Estimated by a model fitted to DFT

| crystal | theory | remark | W_sep [J/m²] |
|---|---|---|---|
| body-centered cubic W(110)/RbSmSe2(10-11) interface | surrogate r2SCAN+rVV10 | this method failed a lab check: work of separation | 1.16 |
| Im-3m Nb(110) on F-43m GaAs(111)A | surrogate r2SCAN+rVV10 | this method failed a lab check: work of separation | 2.5 |
| Ni3C(10-14)/Ta4N5(001) interface | surrogate r2SCAN+rVV10 | - | 3.45 |
| Ti3O(0001)/Ag(111) interface | surrogate r2SCAN+rVV10 | - | 3.55 |
| P63/mmc Ru(10-11) on I4/mcm Nb5Si3(101) | surrogate r2SCAN+rVV10 | - | 5.39 |
| SrMg(110)/Na2Se(110) interface | surrogate r2SCAN+rVV10 | this method failed a lab check: work of separation | 0.59 |
| YScO3(001)/AlInAs2(100) [zincblende (110)] interface | surrogate r2SCAN+rVV10 | - | 1.99 |
| Nb3Sn(110)/LaRh2(110) interface | surrogate r2SCAN+rVV10 | - | 5.26 |
| TaSb2(20-1)/SrH2(100) interface | surrogate r2SCAN+rVV10 | this method failed a lab check: work of separation | 1.33 |
| P4/mbm Nb3B2(100) on Cmcm CrB(010) | surrogate r2SCAN+rVV10 | - | 5.39 |
| ZrGe2(010)/Cu2CdSnS4(001) interface | surrogate r2SCAN+rVV10 | this method failed a lab check: work of separation | 1.79 |
| LaPb3(110)/NbRuSb(110) interface | surrogate r2SCAN+rVV10 | this method failed a lab check: work of separation | 1.87 |
| ZrGe(110)/CaS(100) interface | surrogate r2SCAN+rVV10 | this method failed a lab check: work of separation | 0.74 |
| BaSrTi2O6(110) [perovskite (100)]/CuScO2(11-20) interface | surrogate r2SCAN+rVV10 | - | 1.6 |
| P4/nmm HfSiS(001) on P4132 Ta3Al2C(100) | surrogate r2SCAN+rVV10 | - | 1.69 |
| LaPt2(110)/Nb4O5(100) interface | surrogate r2SCAN+rVV10 | - | 2.97 |